Learned estimates of DFT results for real and hypothetical materials

ML-r2SCAN+rVV10 with HSE06 band edges predicts that Sb(0001) on Sr-ended orthorhombic perovskite-structured SrHfO3(010) has an electron barrier of 3.81 eV.
ML-HSE06+SOC predicts that Al0.1875In0.8125As/InAs, coherently strained to (001)-oriented In0.875Al0.125As (remark: this method failed a lab check) has a hole barrier from the first layer into the second of -0.11 eV.
ML-r2SCAN+rVV10 gives non-crystalline germanium tellurium aluminum oxide (Te/(Ge+Te+Al) = 0.31, Al/(Ge+Te+Al) = 0.21) (remark: a learned potential made the glass) a formation energy of -1.79 eV/atom.
ML-r2SCAN+rVV10 with HSE06 band edges gives a Chevrel-phase Mo3Te4(01-12)/rhombohedral Ba3W2O9(11-20) stack (remark: this method failed a lab check) an electron barrier of 3.08 eV.
ML-DFT-r2SCAN predicts that NaHo3Ga7Sn4Ir in Amm2, #38 has a phonon-limited resistivity at 300 K of 39.3 μΩ cm.
ML-r2SCAN+rVV10 predicts that Ba2Ca3Si3 in P63/mcm, #193 has a plasma frequency of 1.30 eV.
ML-HSE06+SOC predicts that Ge0.28125Mo0.71875/Ge0.125Si0.875, coherently strained to (001)-oriented Si0.25Ge0.75 (remark: this method failed a lab check) has an electron barrier from the first layer into the second of -0.41 eV.
ML-r2SCAN with HSE06 band edges predicts that ZrRh3 on a GaN(10-10) substrate (remark: this method failed a lab check) has an electron barrier of 1.18 eV.